Learned estimates of DFT results for materials that may not exist (not calculations):

compound, symmetry, method, remark, result
NaNbO3/SrZr0.75Ti0.25O3 on SrTiO3(001), -, an ML model of a dielectric-dependent hybrid with spin–orbit coupling, this method failed a lab check, barrier height for electrons going from the first layer to the second layer 1.2 eV
La6Ga2Ni5Ir3S18O6, P21/c, ML-r2SCAN+U, -, E_form -1.6 eV/atom